crystal  symmetry  case  method  remark  valence band maximum below the vacuum level [eV]
Na1 Te3 Tl1  Cmc2_1, #36  (010) surface plane  ML-r2SCAN+rVV10  -  4.41
BaO  P4/nmm  (001) surface  ML-r²SCAN  -  3.04
B1 Co1 O3  Pbca, #61  (110) surface plane  ML-r²SCAN  -  6.85
Li5Rh3O8  P-1  (310) surface  ML-r²SCAN  -  4.52
Ba1 Cs1 O6 Re1 Ta1  P4_2/mmc, #131  (001) surface plane  ML-r²SCAN  -  1.22
B1 Ga3 P4  I-42m, #121  (102) surface plane  ML-r²SCAN  -  5.57
Ga11 N12 Y1  Pmm2, #25  (122) surface plane  ML-r2SCAN+rVV10  -  5.16
TaSb3O8  P-1  (100) surface  ML-r2SCAN+rVV10  -  5.96
MgSi2C2  R-3m  (11-23) surface  ML-r²SCAN  -  4.01
Nd1 O4 P1  P2/c, #13  (010) surface plane  ML-r²SCAN  4f levels left out  7.33
Bi1 Ca1 O5 Sb1  P2_1, #4  (001) surface plane  ML-r²SCAN  -  5.44
NaTh3AlO8  R-3m  (0001) surface  ML-r²SCAN  -  4.37
Cd2 Nb1 Nd1 O6  Pc, #7  (010) surface plane  ML-r²SCAN  4f levels left out  6.27
F6 Hf1 Mn1  R-3, #148  (01-12) surface plane  ML-r2SCAN+U  -  7.66
La2 O3  P-3m1, #164  (0001) surface plane  ML-r2SCAN+rVV10  -  5.68
Be3 Cu2 Te4  P-4m2, #115  (112) surface plane  ML-r2SCAN+rVV10  -  4.98
Ba16 O48 Pt1 Sr7 U8  I4/m, #87  (301) surface plane  ML-r²SCAN  -  3.63
Ag2 Al2 S5 Zn1  I-42d, #122  (110) surface plane  ML-r²SCAN  -  6.25
Ca1 Na2 O4 Sn1  Pc, #7  (010) surface plane  ML-r²SCAN  -  4.89
Na1 Se3 Sn1 Y1  Imm2, #44  (010) surface plane  ML-r2SCAN+rVV10  -  4.56
Be1 In4 Se7  C2, #5  (101) surface plane  ML-r²SCAN  -  6.03
CsCdIrBr6  P312  (0001) surface  ML-r2SCAN+rVV10  -  4.20
Cs1 O2 Sc1  C2/c, #15  (20-1) surface plane  ML-r2SCAN+rVV10  -  3.96
Ga2 N4 Si1 Zn1  I-42m, #121  (110) surface plane  ML-r²SCAN  -  5.85
N2 Ni1 Sr1 Zn1  P3m1, #156  (01-12) surface plane  ML-r²SCAN  -  3.01
F1 Lu1 O1  R-3m, #166  (0001) surface plane  ML-r²SCAN  -  6.84
Cl4 O1 W1  I4, #79  (110) surface plane  ML-r²SCAN  -  8.18
Ba2 S6 Te1 Zn1  Fm-3m, #225  (111) surface plane  ML-PBEsol  -  4.72
Ge1 Na2 Se3  Cmc2_1, #36  (100) surface plane  ML-r²SCAN  -  5.13
Cr3 Nb1 O15 Ta2  Pnnm, #58  (101) surface plane  ML-r²SCAN  -  6.70
Al2 Ca1 Cl8 Sb4  P-3m1, #164  (01-11) surface plane  ML-r2SCAN+rVV10  -  5.35
Lu1 Mg1 O5 P1  P2_1/c, #14  (101) surface plane  ML-r²SCAN  -  6.58